# Values estimated by a neural network for real and hypothetical materials

ML-HSE06 + spin-orbit coupling predicts that the GaAsSb (Sb fraction 0.875)/InAlAs (In fraction 0.625) interface on InP(001) has a predicted Eg(In0.625Al0.375As) of 1.14 eV.

ML-HSE06 + spin-orbit coupling gives the indium phosphide/In0.6875Al0.1875Ga0.125As0.5P0.5 interface on InP(001) a predicted Eg(In0.6875Al0.1875Ga0.125As0.5P0.5) of 1.26 eV.